Surrogate-model predictions

Migration of the Fe_Be–V_Be pair in BeO (space group P6₃mc) (wurtzite, q=0) was studied in ML-estimated r2SCAN, where its migration barrier equals 2.54 eV. Within estimated HSE06, substitutional Zn on the B site paired with substitutional Cl on the N site in hexagonal BN (remark: shallow levels aren't counted) is found to have an acceptor ionization energy (0/-) of 4.77 eV.